Surrogate-model predictions for possibly hypothetical materials (not simulated directly):

crystal & symmetry & system & functional & defect formation energy [eV] \\
\hline
Zn3TeSe2 & P3m1 & neutral missing Te atom, Te-rich & ML-r2SCAN & 2.68 \\